Estimates for ideal, clean interfaces

With estimated r2SCAN+rVV10, we obtain for P63/mmc Hf2S(0001) on I-4 Zr3Te(110) a work of separation of 4.12 J/m^2. With estimated r2SCAN+rVV10, we obtain for CoSn₂(101)/CaZn₂As₂(10-11) (remark: this method failed a lab check: work of separation) a work of separation of 0.6 J/m^2.